# Neural-network predictions for possibly hypothetical materials (not first-principles results)

We ran ML-DFT-r2SCAN on the Rh3Sr2Si(10-14) surface in R-3m, No. 166 and found that its work function is 2.8 eV.
When the (010) surface of Hf2InGe4 in Cmcm is calculated with ML-DFT (LDA), the work function is 4.3 eV.
When a neutral vacancy on the Pt sublattice (V_Pt) in Pt3Pd3Fe3In2Sc in P3, No. 143 (Pt-rich) is calculated with ML-DFT-r2SCAN, the formation energy is 1.5 eV.
We ran ML-DFT-r2SCAN on the Sr8Ca(211) surface in I4/mmm, No. 139 and found that its surface energy is 0.4 J/m².
We ran ML-r2SCAN and HSE06 on Co3Mg2O5 in Cmmm, No. 65 and found that its electronic permittivity is 4.2.
We ran ML-DFT-r2SCAN on an isolated Se solute atom in gallium (Ga) in P63/mmc, No. 194 and found that its heat of solution from its element is 0.5 eV.
When the Tc3Cr–a-SiO2 interface is calculated with ML-DFT-r2SCAN (remark: a learned potential made the glass), the unrelaxed work of separation is 1.5 J/m².
We ran ML-r2SCANh on ZnSn(YO3)2 in R-3 and found that its static dielectric constant is 22.
We ran an ML model of a learned potential on amorphous Si62Y23Cr15 oxide and found that its density is 3.1 g/cm³.
We ran ML-r2SCAN+rVV10 on the AgMg(110)/Ta-terminated TaN(0001) (tungsten carbide structure) interface (remark: this method failed a lab check) and found that its work of separation is 3.4 J/m².
When the (112) surface of Li2La2CdTeSe4 in P-4m2 is calculated with ML-r2SCAN+rVV10, the ionization energy is 5.1 eV.
We ran ML-DFT-r2SCAN on an isolated Ni solute atom in hafnium (Hf) in P63/mmc, No. 194 and found that its heat of solution from its element is 0.7 eV.